Machine-learning estimates, not calculations

| Compound | System | Theory | Result |
|---|---|---|---|
| Y2O3 | substitutional Se on the O sublattice diffusing with a O vacancy in charge state +2, bixbyite | ML-predicted r2SCAN | migration barrier 2.08 eV |
| monoclinic ZrO2 | complex of Cl substituting for O and Te on the O site | ML-HSE06 | charge-conserving binding energy for Cl_O(0) + Te_O(0) → Cl_O–Te_O(0) 0.63 eV |